Machine-learned estimates follow: all values approximate what the named method would give, and none is a calculation or measurement. Some random noise has been added.

ML-predicted r2SCAN predicts the film-substrate work of separation (including relaxation, with the impurity remaining on the surface where it is more stable) for the ruthenium aluminide (110)/niobium monoboride (111) junction incorporating 8.1 oxygen atoms per square nanometre (remark: not checked against measurements) to be 2.1 J/m2.
At the ML-predicted r2SCAN+rVV10 level, the separation energy per unit area (after relaxation, impurity kept on the side that minimizes the energy) for the CuAu(101)/tungsten trioxide (001) junction incorporating 1.0e15 atoms/cm² of silicon (remark: this method failed a lab check: a work of adhesion's change between two substrates) is about 1.2 J/m2.
The ML-predicted r2SCAN value of the relaxed work of separation (cost per unit area of detaching the film, with the impurity on the more favourable face) for an overlayer of silver(001) on iridium oxide (101) with 1/4 ML of sulfur at the buried interface (remark: not checked against measurements) is about 0.89 J/m2.
ML-predicted r2SCAN+rVV10 predicts the relaxed work of adhesion for a layer of antimony(0001) on a substrate of zinc oxide (10-10) with boron at 12.9 atoms per nm² sandwiched between them (remark: this method failed a lab check: a work of adhesion's change between two substrates) to be 1.3 J/m2.
